Approximate values: calculated results with some random noise added.

Based on approximate r2SCAN, the migration barrier (in all three dimensions) for iron hopping between interstitial positions in ordered zinc-blende Si0.5Ge0.5 (singly positive, unpaired electrons: 3) (remark: The search reached its limit of time before it had tried every likely hop, so a lower path is likelier than usual) is estimated at 0.04 eV.
Result for beryllium hopping between interstitial positions in 4H-silicon carbide (doubly positive), approximate r2SCAN level, migration barrier (within the (0 0 1) plane): 1.7 eV.
Approximate HSE06 puts the migration barrier (within the (0 0 1) plane) for cobalt hopping between interstitial positions in wurtzite gallium nitride (doubly positive, unpaired electrons: 3) at 1.1 eV.
Turning to lithium hopping between interstitial positions in 3C-silicon carbide (singly positive), the approximate HSE06 migration barrier (in all three dimensions) amounts to about 1.5 eV.
Next is manganese hopping between interstitial positions in corundum alumina (singly positive) (remark: At the highest saddle the closed shell isn't the lowest electronic state; If the spin changes on the way, to 4 unpaired electrons, the barrier in r2SCAN could be as low as 2.69 eV; If the spin changes on the way, to 4 unpaired electrons, the barrier in HSE06 could be as low as 2.47 eV; If the spin changes on the way, to 2 unpaired electrons, the barrier in r2SCAN in the smaller cell could be as low as 3.43 eV), where approximate HSE06 puts the migration barrier (within the (0 0 1) plane) at about 4.62 eV.
The short answer is that the approximate r2SCAN migration barrier (within the (0 0 1) plane) for hafnium hopping between interstitial positions in hexagonal lanthanum oxide (doubly positive, unpaired electrons: 2) (remark: The lowest form's or the saddle's largest moves, in the smaller cell and then in HSE06, add up to over 0.8 Å, so HSE06's value is less sure) is about 2.15 eV.
With approximate HSE06, the migration barrier (along [0 0 1]) for chromium hopping between interstitial positions in orthorhombic disilicon dinitride oxide (singly positive, unpaired electrons: 5) is 0.2 eV.
With approximate HSE06, the migration barrier (in all three dimensions) for hafnium hopping between interstitial positions in bixbyite yttrium oxide (net charge +4) (remark: r2SCAN's barrier changed by -0.49 eV from the smaller supercell to the larger, so it may not be converged in the cell's size; In r2SCAN a form with the displaced host atom further from the guest, or the host further rearranged, lies up to 0.4 eV below the lowest compact form) is 1.6 eV.
Property: migration barrier (in all three dimensions); system: sulfur hopping between interstitial positions in rock-salt magnesium oxide (net charge 0); approximate HSE06 value: about 1.4 eV.
With the approximate r2SCAN functional, the migration barrier (in all three dimensions) for oxygen hopping between interstitial positions in bcc tungsten works out to about 0.2 eV.
According to approximate r2SCAN, the migration barrier (within the (0 0 1) plane) for tantalum-vacancy-assisted migration of tantalum-site gallium in WC-type tantalum nitride equals 3.08 eV.
Using approximate HSE06, we find that the migration barrier (in all three dimensions) for titanium hopping between interstitial positions in zinc-blende gallium arsenide (doubly positive, unpaired electrons: 2) is 1.3 eV.
This section concerns zirconium-vacancy-assisted migration of zirconium-site indium in monoclinic zirconia (net charge -5) (remark: The guest and the vacancy have formal charges of one sign, so they may repel, and be kept together only by the definition), whose migration barrier (along [0 0 1]) in approximate r2SCAN is 2.7 eV.
For the migration barrier (in all three dimensions) of molybdenum hopping between interstitial positions in tetragonal strontium titanate (net charge +6) (remark: In r2SCAN a form with the displaced host atom further from the guest, or the host further rearranged, lies up to 0.1 eV below the lowest compact form), approximate HSE06 yields 2.87 eV.
If approximate r2SCAN is used for O migration by the interstitial mechanism in CdTe (F-43m, zinc-blende, charge 0), the resulting migration barrier (in all three dimensions) is 0.62 eV.
Approximate r2SCAN predicts the migration barrier (within the (0 0 1) plane) for tantalum-vacancy-assisted migration of tantalum-site silver in WC-type tantalum nitride to be about 3.21 eV.
Going by approximate HSE06, the migration barrier (in all three dimensions) for Pd migration by the interstitial mechanism in ZnO (P63mc, wurtzite, charge 0) should be 1.0 eV.
Approximate r2SCAN migration barrier (in all three dimensions) for titanium-vacancy-assisted migration of titanium-site molybdenum in C54 titanium disilicide (remark: In r2SCAN the search met a form with two or more host atoms on other elements' sites, 1.2 eV under the path's top): 5.80 eV.
